Estimates, from a fitted model

Columns: ML-estimated band gap [eV]; ML-estimated characteristic Debye temperature [K]; ML-estimated heat conductivity [W/(cm K)]; ML-estimated highest Γ-point phonon frequency [cm⁻¹]; ML-estimated enthalpy of formation from the elements [eV/atom]
K2FePdS12, 1.58 225 0.017 510 -0.50
Nb2S5, 0.94 293 0.030 490 -1.0
Rh0.402Ir0.268S2, 1.38 414 0.08 480 -0.51
Y2Te2Se0.5S0.5, 1.09 224 0.011 270 -1.8
Na2Cd2O3, 2.54 322 0.032 550 -1.4
Sb1.92As0.08O3, 3.32 256 0.016 750 -1.4
Ba2GdIn0.96Ga0.04Te5, 1.36 166 0.0062 190 -1.5
CrFe(SO3)2, 2.57 410 0.033 1100 -1.6